Estimated by a model fitted to DFT

Task: estimate the estimated hybrid DFT (HSE06) result for nitrogen-site silicon paired with aluminum-site iron in w-aluminum nitride (remark: shallow levels aren't counted).
Answer: (-/2-) thermodynamic transition level above the valence band edge 4.3 eV

Task: estimate the ML-estimated hybrid DFT (HSE06) result for Lu on Hf's site next to interstitial Ni in monoclinic HfO2 (P21/c) (remark: shallow levels aren't counted).
Answer: (2-/3-) thermodynamic transition level above the valence band edge 5.66 eV

Task: estimate the surrogate hybrid DFT (HSE06) result for an interstitial chromium atom paired with aluminum-site niobium in corundum (alumina) (remark: shallow levels aren't counted).
Answer: (3+/2+) thermodynamic transition level above the valence band edge 2.94 eV